Rough figures, taken from calculations and perturbed at random.

Within the approximate DFT-HSE06 approximation, the energy change on moving the impurity from the interior of GaAs to the interior of In0.5Ga0.5P for Cd in place of Ga or In at the interface of In0.5Ga0.5P on GaAs(001) (1.56×10¹⁴ per cm²) takes the value about 0.2 eV.
Result for the C-on-As substitutional defect at the interface of In0.5Al0.5As on (001)-oriented In0.5Ga0.5As (1.44×10¹⁴ per cm²), approximate DFT-r2SCAN level, energy change on moving the impurity from the interior of In0.5Ga0.5As to the interior of In0.5Al0.5As: about -0.2 eV.
[approximate DFT-r2SCAN] The energy change on moving the impurity from the interior of GaAs to the interior of AlAs for the Te-on-As substitutional defect at the interface of AlAs on (001)-oriented GaAs (1.56×10¹⁴ per cm²) is 0.0 eV.
Within the approximate DFT-r2SCAN approximation, the partition energy ΔE_part (Si0.75Ge0.25 − Si) for Sn in place of Ge or Si at the interface of Si0.75Ge0.25 on Si(110) (1.19×10¹⁴ per cm²) (remark: the alloy is an ordered stand-in) takes the value 0.0 eV.
This section concerns lead occupying germanium or silicon sites at the interface of silicon grown on (001)-oriented Si0.75Ge0.25 (1.66×10¹⁴ per cm²) (remark: the alloy is an ordered stand-in), whose energy of transfer from bulk Si0.75Ge0.25 to bulk silicon in approximate DFT-r2SCAN is about -0.07 eV.
For the partition energy ΔE_part (Si0.5Ge0.5 − Ge) of interstitial hydrogen at the interface of Si0.5Ge0.5 grown on (001)-oriented germanium (1.55×10¹⁴ per cm²) (remark: the alloy is an ordered stand-in), approximate DFT-HSE06 yields -0.27 eV.
With the approximate DFT-r2SCAN functional, the partition energy ΔE_part (Si0.75Ge0.25 − Si) for interstitial hydrogen at the interface of Si0.75Ge0.25 grown on (110)-oriented silicon (1.19×10¹⁴ per cm²) (remark: the alloy is an ordered stand-in) works out to about -0.07 eV.
Within approximate DFT-HSE06, the energy change on moving the impurity from the interior of GaAs to the interior of In0.25Ga0.75As for Te in place of As at the interface of In0.25Ga0.75As on GaAs(001) (1.56×10¹⁴ per cm²) comes to -0.09 eV.
Within the approximate DFT-HSE06 approximation, the energy change on moving the impurity from the interior of GaN to the interior of AlN for the copper interstitial at the interface between AlN and the GaN(0001) substrate (2.85×10¹⁴ per cm²) takes the value about 0.80 eV.
The approximate DFT-HSE06 number for the energy change on moving the impurity from the interior of GaAs to the interior of In0.5Ga0.5P of C in place of As or P at the interface of In0.5Ga0.5P on GaAs(001) (1.56×10¹⁴ per cm²) is about 0.25 eV.
Entry for Se in place of As or P at the interface of In0.5Ga0.5As on InP(001) (1.43×10¹⁴ per cm²): approximate DFT-HSE06 energy change on moving the impurity from the interior of InP to the interior of In0.5Ga0.5As = about -0.15 eV.
The energy change on moving the impurity from the interior of GaAs to the interior of In0.5Ga0.5P that approximate DFT-r2SCAN assigns to the Cd-on-Ga or Cd-on-In substitutional defect at the interface of In0.5Ga0.5P on (001) GaAs (1.56×10¹⁴ per cm²) is about 0.02 eV.
For reference, the approximate DFT-r2SCAN energy change on moving the impurity from the interior of InP to the interior of In0.5Al0.5As for the Si-on-Al or Si-on-In substitutional defect at the interface of In0.5Al0.5As on (001) InP (1.43×10¹⁴ per cm²) is 0.26 eV.
